Surrogate-model predictions

crystal, method, remark, work of interfacial separation [J m-2]
tetragonal MoO2(100)/Hf3Ge2(110) interface, surrogate r2SCAN+rVV10, -, 3.8
Ag(110)/Cr2AlC(0001) interface, surrogate r2SCAN+rVV10, -, 2.69
Pt2B(0001)/LaZn5(0001) interface, surrogate r2SCAN+rVV10, -, 3.87
P63/mmc PtSb(10-11) on F-43m GaP(110), surrogate r2SCAN+rVV10, this method failed a lab check: work of separation, 1.36
Ni3Sn4(100)/ZrNi3(10-11) interface, surrogate r2SCAN+rVV10, -, 3.65
Pm-3m ScPt(110) on Pnnm CuSe2(101), surrogate r2SCAN+rVV10, -, 2.41